Approximate values from a learned model for materials that may not exist (not simulated directly).

- AuGa/Ga₂AsSb (001) stack: ML-r²SCAN interfacial energy 0.58 J m⁻²
- HfOs/AlP (001) stack: ML-r²SCAN interfacial energy 1.20 J m⁻²
- YGa/InGaP₂ (001) stack: ML-r²SCAN interfacial energy -0.90 J m⁻²
- TiNi on AlGaAs2(001): ML-r²SCAN interfacial energy 0.34 J m⁻²
- Nb4N5 on Si(110), with segregated C: ML-r²SCAN interfacial energy 1.39 J m⁻²
- LaRh₂/Si (110) stack: ML-r²SCAN interfacial energy -0.93 J m⁻²
- HfH₂/GaSb (110) stack: ML-r²SCAN interfacial energy 1.02 J m⁻²
- VSi₂/diamond (110) stack: ML-r²SCAN interfacial energy 4.06 J m⁻²